1. Fm3̄m CeO₂ (110)/I4/mmm Sr₃Ti₂O₇ (001) junction: ML-r2SCAN+rVV10 with HSE06 band edges valence offset (film less substrate) -0.49 eV
2. Fd-3m Si(100) on R-3m RbLuSe2(10-11): ML-r2SCAN+rVV10 with HSE06 band edges valence offset (film less substrate) 1.25 eV
3. Fm3̄m LiI (100)/P1̄ Mg₂V₂O₇ (001) junction: ML-r2SCAN+rVV10 with HSE06 band edges valence offset (film less substrate) 2.61 eV
4. Pnma La₂TiO₅ (001)/P4̄3m Cu₃NbSe₄ (110) junction: ML-r2SCAN+rVV10 with HSE06 band edges valence offset (film less substrate) -1.84 eV
5. P42/nmc ZrO2(001) on Ia-3 In2O3(110): ML-r2SCAN+rVV10 with HSE06 band edges valence offset (film less substrate) -0.30 eV
6. P4mm BaTiO₃ (110)/P2₁/c As₂S₃ (010) junction: ML-r2SCAN+rVV10 with HSE06 band edges valence offset (film less substrate) -1.19 eV
7. Pnma YF3(101) on P63/mmc MoS2(0001): ML-r2SCAN+rVV10 with HSE06 band edges valence offset (film less substrate) -5.09 eV
8. P1̄ Te₃SeO₈ (001)/P4̄m2 AlInAs₂ (100) [zincblende (110)] junction, coincidence cell 3: ML-r2SCAN+rVV10 with HSE06 band edges valence offset (film less substrate) -2.32 eV